# Surrogate-model predictions for real and hypothetical materials (not calculations)

Crystal & Method & Remark & Work of separation [J/m²] \\
\hline
hexagonal Mg(0001) grown on cubic DyH$_{2}$(111) & ML-r2SCAN+rVV10 & this method failed a lab check & 1.09 \\
rhombohedral BaTiF$_{6}$(01-12) grown on cubic MgAl$_{2}$O$_{4}$(111) & ML-r2SCAN+rVV10 & this method failed a lab check & 1.58 \\
orthorhombic Si$_{2}$N$_{2}$O(010) grown on InSe(0001) (P-6m2) & ML-r2SCAN+rVV10 & this method failed a lab check & 0.35 \\
rhombohedral RbTbSe$_{2}$(10-14) grown on anti-Ruddlesden-Popper Ca$_{4}$P$_{2}$O(001) & ML-r2SCAN+rVV10 & this method failed a lab check & 0.77 \\
orthorhombic MoO$_{3}$(100) grown on rhombohedral GaBO$_{3}$(10-11) & ML-r2SCAN+rVV10 & this method failed a lab check & 0.32 \\
hexagonal TaSi$_{2}$(0001) grown on NdTaS$_{4}$(110) (C2/c) & ML-r2SCAN+rVV10 & this method failed a lab check & 1.06 \\
fcc Cu(110) grown on cubic Rb$_{2}$TeCl$_{6}$(110) & ML-r2SCAN+rVV10 & this method failed a lab check & 0.76 \\
tetragonal Ba$_{4}$As$_{2}$O(001) grown on α-Ti$_{3}$AlC$_{2}$(0001) & ML-r2SCAN+rVV10 & this method failed a lab check & 1.66 \\